Surrogate-model predictions

## I-42d AgAlSe2(101) on I4/mmm La2O2Te(103)
ML-predicted r2SCAN+rVV10 results
work of interfacial separation: 0.75 J m-2

## Fd-3m LuIr2(100) on R3c BiAlO3(11-20)
ML-predicted r2SCAN+rVV10 results
remark: this method failed a lab check: work of separation
work of interfacial separation: 3.56 J m-2

## orthorhombic InS (100)/tetragonal PbTiO3 (100)
ML-predicted r2SCAN+rVV10 results
work of interfacial separation: 0.65 J m-2

## fcc Pb (100)/cubic Fe (111)
ML-predicted r2SCAN+rVV10 results
work of interfacial separation: 2.38 J m-2

## Cmcm CaSO4(100) on I41/amd YVO4(100)
ML-predicted r2SCAN+rVV10 results
work of interfacial separation: 1.19 J m-2

## Pnma CoB(210) on F-43m ZnS(110)
ML-predicted r2SCAN+rVV10 results
remark: this method failed a lab check: work of separation
work of interfacial separation: 1.29 J m-2

## cubic LuRh2 (100)/cubic CdSe (100)
ML-predicted r2SCAN+rVV10 results
remark: this method failed a lab check: work of separation
work of interfacial separation: 1.89 J m-2

## Sn (100) coating on rock salt-type NbC (110)
ML-predicted r2SCAN+rVV10 results
remark: this method has passed no lab check, and failed one on pairs that react
work of separation (WoS): 2.27 J m-2

## Pm-3m ZrIr3(111) on I4/mmm MoSi2(001)
ML-predicted r2SCAN+rVV10 results
work of interfacial separation: 4.4 J m-2

## orthorhombic YF3 (010)/hexagonal BN (0001)
ML-predicted r2SCAN+rVV10 results
work of interfacial separation: 0.27 J m-2

## CuZn(110) on ScN(001) (rock salt structure)
ML-predicted r2SCAN+rVV10 results
remark: this method failed its lab check
work of separation (WoS): 1.24 J m-2

## hexagonal Ta2AlC (0001)/B2 VTc (111)
ML-predicted r2SCAN+rVV10 results
work of interfacial separation: 5.03 J m-2